Estimates, from a fitted model

Columns: ML-estimated a-axis length [Angstrom]; ML-estimated bulk modulus [gigapascals]
LaSb₂CdAg (P3m1): 4.740 52
ordered K₀.₅Rb₁.₅BeF₄ (P3̄m1): 6.065 28.6
VGaSr₂O₆ (P4mm): 4.600 152
BiFe₃BrO₄ (P2₁3): 6.88 65
CoY₂S₄ (Fd3̄m): 10.87 75
V₄CaS₉ (P4/n): 8.74 36.3
LaRbTeS (R3̄m): 4.498 33.3
F₆O₂Ti (Ia3̄): 7.98 12.1
CoTlSe₂ (P4̄2c): 5.982 40.6
NdCo₁.₈B₃.₂ (P6/mmm): 4.467 180
Mn₆HfGe₆ (P6/mmm): 5.156 146
SrSb₃Pd (I4mm): 6.35 66
YMn3.24Zn14.57Ga0.2In3.99 (Fd-3m): 12.11 83
Na₀.₀₆Li₀.₉₄YGa₄ (P6̄m2): 4.519 66
Zr₃₃B₁₈Fe₁₃N₃₄ (Im3̄m): 5.584 244
Ni₇Al₁₆Mg₆ (Fm3̄m): 9.04 100
Ni₃Fe₄GdO₁₂ (Im3̄): 7.54 203
Fe₀.₈₁Co₀.₁₉Te (P4/nmm): 4.060 32.2
ErKCs₂F₆ (Fm3̄m): 9.22 32.6
NiPdF₆ (R3̄): 4.918 41.9
Sn₉Mn₂Sr (P6/mmm): 7.63 52
EuSi₂Se₂ (I4/mmm): 5.204 43.9
Al3FeInSe7 (P63): 7.68 39.6
Sr3TbRu2O9 (P63/mmc): 5.808 138
Ru₃Al₁₀Y₂ (P4/mbm): 8.31 124
Mn₂YbSbO₆ (R3̄): 6.165 151
K₃AsO₈ (I4̄2m): 6.81 32.7
PdTbGe (P6̄2m): 6.88 112
Cs₂CuCl₂.₇Br₁.₃ (I4/mmm): 5.660 15.8
Ir₅Mo₃B₂ (P4/mbm): 7.91 333
Y4Ge2Pb (I-43d): 8.60 71
NiAgCl3 (Pm-3m): 4.791 38.7